Surrogate-model predictions

Rb2HgO2(001) (I4/mmm) with a ZrIr3(100) (Pm-3m) overlayer | ML-r²SCAN+rVV10 (remark: this method failed a lab check: work of separation) | interfacial work of separation 1.4 J m⁻²
Ba3V2O8(01-15) (R-3m) with a Ba3P2O8(01-15) (R-3m) overlayer | ML-r²SCAN+rVV10 | interfacial work of separation 1.6 J m⁻²